Surrogate-model predictions

Im-3m V(110) on P4/mmm FeNi(101) by ML-estimated r2SCAN+rVV10 => interfacial work of separation 5 J/m^2
film of Pm (0001) on chromia (0001) by ML-estimated r2SCAN+rVV10 (remark: this method failed a lab check: work of separation) => interfacial work of separation 2.9 J/m^2
P-6m2 ZrTe(10-10) on Pbam Bi2Al4O9(001) by ML-estimated r2SCAN+rVV10 (remark: this method failed a lab check: work of separation) => interfacial work of separation 0.3 J/m^2
P-3m1 BaMg2P2(0001) on R3m InGaZnO4(11-20) by ML-estimated r2SCAN+rVV10 => interfacial work of separation 1.9 J/m^2